Surrogate-model predictions

We ran ML-HSE06 on S_O with a neighbouring V_O, q = +2 in Sc2O3 [Ia-3] (bixbyite) and found that its kinetic barrier to long-range diffusion is 1.95 eV.
When Au in interstitial configuration, q = -1 in TiO2 (anatase) is calculated with ML-estimated r2SCAN, the hopping barrier for long-range diffusion is 0.95 eV.
We ran surrogate r2SCAN on the interstitial Mn atom [0] in SiC (3C) and found that its migration barrier is 2.42 eV.